Surrogate-model predictions for real and hypothetical materials (not first-principles results).

When Ti2InPd3O7 in P3m1, No. 156 is calculated with ML-DFT (r2SCAN), the daylight through a 10 nm film is 55.7 %.

When Mg9Al2Ga4Sn6 in R-3m, No. 166 is calculated with ML-DFT (r2SCAN), the daylight through a 10 nm film is 11.8 %.